Estimated by a model fitted to DFT

* Fm-3m KH(110) on Pnma LaLuO3(100): ML-estimated r2SCAN+rVV10 work of separation 0.8 J/m²
* Pm-3m Ti3AlN(100) on Im-3m Na(110): ML-estimated r2SCAN+rVV10 work of separation 1 J/m²
* PtSi(100) deposited on ZnAs(010): ML-estimated r2SCAN+rVV10 (remark: this method failed a lab check: work of separation) work of separation 1.8 J/m²
* ThIr$_5$(10$\bar{1}$0) deposited on CaGe$_2$O$_5$(10$\bar{1}$): ML-estimated r2SCAN+rVV10 (remark: this method failed a lab check: work of separation) work of separation 2.6 J/m²
* Ta$_4$N$_5$(100) deposited on CrO$_2$(100): ML-estimated r2SCAN+rVV10 work of separation 2.7 J/m²
* film of Cr(110) on Si-terminated Mo$_3$Si(110): ML-estimated r2SCAN+rVV10 (remark: this method has passed no lab check, and failed one on pairs that react) work of separation 4.3 J/m²
* ZrCoBi(110) deposited on TlF(100): ML-estimated r2SCAN+rVV10 work of separation 0.5 J/m²
* CuAl$_2$(101) deposited on NbSe$_2$(0001): ML-estimated r2SCAN+rVV10 work of separation 1.2 J/m²
* CaTiO$_3$(100) deposited on GdTaO$_4$(001): ML-estimated r2SCAN+rVV10 work of separation 1.6 J/m²
* ThN(100) deposited on V$_2$C(111): ML-estimated r2SCAN+rVV10 work of separation 2.7 J/m²
* YRh$_2$(100) deposited on CoAsS(100): ML-estimated r2SCAN+rVV10 (remark: this method failed a lab check: work of separation) work of separation 2.9 J/m²
* InGaP$_2$(100) [zincblende (110)] deposited on Sr$_3$As$_4$(110): ML-estimated r2SCAN+rVV10 work of separation 0.9 J/m²
* P63/mmc Ti(10-10) on C2/m NbAs2(20-1): ML-estimated r2SCAN+rVV10 work of separation 3.8 J/m²
* C2/m Sc2Si2O7(010) on I-42m Zr3GeO8(101): ML-estimated r2SCAN+rVV10 work of separation 1.9 J/m²
* P6/mmm BaAg5(10-10) on R-3m LiPb(10-11): ML-estimated r2SCAN+rVV10 work of separation 1.4 J/m²
* WC(10$\bar{1}$1) deposited on TaO$_2$(100): ML-estimated r2SCAN+rVV10 work of separation 3 J/m²